Machine-learning estimates, not calculations

ML-estimated HSE predicts that a fluorine-on-oxygen substitution next to the carbon interstitial (F(O)–C(i)) in wurtzite ZnO [P63mc] has a pairing energy (E_F at the VBM, positive if bound) of -1.1 eV.

ML-predicted HSE predicts that an aluminum-on-hafnium substitution next to the copper interstitial (Al(Hf)–Cu(i)) in m-HfO2 has a pairing energy ((Al(Hf)-Cu(i))^+1 from Al(Hf)^-1 + Cu(i)^+2, positive if bound) of 1.53 eV.

ML-estimated HSE predicts that interstitial K next to interstitial K in diamond-cubic Ge [Fd-3m] has a pairing energy (E_F at the CBM, positive if bound) of -0.15 eV.

ML-estimated HSE predicts that Ge on W's site next to Se on S's site in 2H-WS2 [P63/mmc] has a pairing energy ((Ge(W)-Se(S))^0 from Ge(W)^0 + Se(S)^0, positive if bound) of -0.08 eV.

ML-HSE predicts that an arsenic-on-oxygen substitution next to a sodium-on-titanium substitution (As(O)–Na(Ti)) in rutile TiO2 [P42/mnm] has a pairing energy ((As(O)-Na(Ti))^-4 from As(O)^-1 + Na(Ti)^-3, positive if bound) of -0.18 eV.

surrogate HSE gives a phosphorus-on-aluminum substitution next to the lithium interstitial (P(Al)–Li(i)) in 2H-AlN a pairing energy ((P(Al)-Li(i))^+1 from P(Al)^0 + Li(i)^+1, positive if bound) of 0.75 eV.

surrogate HSE predicts that a bromine-on-nitrogen substitution next to a carbon-on-nitrogen substitution (Br(N)–C(N)) in wurtzite GaN has a pairing energy ((Br(N)-C(N))^+2 from Br(N)^+2 + C(N)^0, positive if bound) of 0.3 eV.

ML-HSE predicts that an yttrium-on-copper substitution next to a copper vacancy (Y(Cu)–V(Cu)) in cuprite (Cu2O) has a pairing energy ((Y(Cu)-V(Cu))^+1 from Y(Cu)^+2 + V(Cu)^-1, positive if bound) of 1.83 eV.